Formula, Theory, Remark, Work of separation [J/m^2]
Ru(0001) on NiSi2(111) (fluorite structure), ML-r²SCAN+rVV10, this method failed a lab check, 4.1
Fe (110) bonded to OsO2 (101), ML-r²SCAN+rVV10, this method failed a lab check, 3.6
Li (110) bonded to Pt2Si (100), ML-r²SCAN+rVV10, this method failed a lab check, 2.8
Pd(001) on HfN(110) (rock salt structure), ML-r²SCAN+rVV10, this method failed a lab check, 4.2
Ti(0001) on WB(110) (α-MoB structure), ML-r²SCAN+rVV10, this method failed a lab check, 5.0
Cu(111) on LaPO4(010) (monazite structure), ML-r²SCAN+rVV10, this method failed a lab check, 0.6
Pt (111) bonded to Ta-terminated Ta2B (001), ML-r²SCAN+rVV10, this method failed a lab check, 6.0
CoAl (110) bonded to NbC (001), ML-r²SCAN+rVV10, this method failed a lab check, 2.7
Cd (0001) bonded to Y2Si2O7 (110), ML-r²SCAN+rVV10, this method failed a lab check, 0.6
In (101) bonded to N-terminated Ti3AlN (001), ML-r²SCAN+rVV10, this method failed a lab check, 1.6
CuZn (110) bonded to Pt2Si (100), ML-r²SCAN+rVV10, this method failed a lab check, 3.0
Co (0001) bonded to Ni2Si (210), ML-r²SCAN+rVV10, this method failed a lab check, 4.1
Mo (110) bonded to TiB (210), ML-r²SCAN+rVV10, this method failed a lab check, 4.8
Au (111) bonded to TiAl-terminated Ti3AlN (001), ML-r²SCAN+rVV10, this method failed a lab check, 3.4
Pt3Sn(111) on YF3(010) (β-YF3 structure), ML-r²SCAN+rVV10, this method failed a lab check, 0.4
V (110) bonded to TaB (111), ML-r²SCAN+rVV10, this method failed a lab check, 5.3
Al3Sc(111) on Cu2O(111) (cuprite structure), ML-r²SCAN+rVV10, this method failed a lab check, 2.5
CuPd (110) bonded to TiO2-terminated BaTiO3 (001), ML-r²SCAN+rVV10, this method failed a lab check, 1.5
CuPd (110) bonded to TaSi2 (0001), ML-r²SCAN+rVV10, this method failed a lab check, 4.2
Pb (111) bonded to Al-terminated Ti3AlC2 (0001), ML-r²SCAN+rVV10, this method failed a lab check, 1.3
Tl (0001) bonded to YOF (0001), ML-r²SCAN+rVV10, this method failed a lab check, 0.3
Sr(111) on TaB(101) (CrB structure), ML-r²SCAN+rVV10, this method failed a lab check, 2.0
Ca (001) bonded to KTaO3 (110), ML-r²SCAN+rVV10, this method failed a lab check, 1.6
Pd (001) bonded to La2O3 (0001), ML-r²SCAN+rVV10, this method failed a lab check, 1.4
Cu(001) on Mo-ended Mo2B(001) (CuAl2 structure), ML-r²SCAN+rVV10, this method failed a lab check, 4.1
Ta (110) bonded to SrF2 (110), ML-r²SCAN+rVV10, this method failed a lab check, 0.7
Au(001) on MoN-ended MoN(11−20) (δ-MoN structure), ML-r²SCAN+rVV10, this method failed a lab check, 2.5
Ir(001) on B-ended ReB2(0001) (rhenium diboride structure), ML-r²SCAN+rVV10, this method failed a lab check, 4.4
Co (0001) bonded to NbB (010), ML-r²SCAN+rVV10, this method failed a lab check, 4.4
Fe (110) bonded to Ta-terminated tungsten carbide-type TaN (10−12), ML-r²SCAN+rVV10, this method failed a lab check, 4.3
Ir (111) bonded to MgSiN2 (010), ML-r²SCAN+rVV10, this method failed a lab check, 2.2
Fe (110) bonded to Nb-terminated Nb2AlC (0001), ML-r²SCAN+rVV10, this method failed a lab check, 5.1